Estimates, from a fitted model

Worth remembering: YAg5 has an ML-estimated Debye θ of 210 kelvins.